# ML estimates for materials that may not exist (not simulated directly)

| crystal | symmetry | functional | modulus of rigidity [GPa] |
|---|---|---|---|
| Sn3Pd2Sr2 | C2/m, #12 | ML-DFT-r2SCAN | 27 |
| Au4Ag8In7Zn2Sc | R3m, #160 | ML-DFT-r2SCAN | 23 |